At the ML-r²SCAN+rVV10 level, the W(110)/1L GaTe contact shows an energy per unit area to separate the interface into unrelaxed slabs of 1.35 J/m2. According to ML-r²SCAN+rVV10, monolayer SnSe2 on AuIn2(111) has an energy per unit area to separate the interface into unrelaxed slabs of 0.83 J/m2. According to ML-r²SCAN+rVV10, the VTe₂/1L ZrS₃ contact has an energy per unit area to separate the interface into unrelaxed slabs of 0.30 J/m2. According to ML-r²SCAN+rVV10, monolayer ZrSe2 on Hf(0001) has an energy per unit area to separate the interface into unrelaxed slabs of 2.40 J/m2. According to ML-r²SCAN+rVV10, the Re(101̄0)/1L SnO contact has an energy per unit area to separate the interface into unrelaxed slabs of 1.93 J/m2. According to ML-r²SCAN+rVV10, the Ta₂Se/1L MoSSe (Se side down) contact has an energy per unit area to separate the interface into unrelaxed slabs of 0.34 J/m2. According to ML-r²SCAN+rVV10, the Mo(111)/1L MoSe₂ contact has an energy per unit area to separate the interface into unrelaxed slabs of 1.67 J/m2. According to ML-r²SCAN+rVV10, the Rh(100)/1L α-In₂Se₃ (octahedral In down) contact has an energy per unit area to separate the interface into unrelaxed slabs of 3.63 J/m2.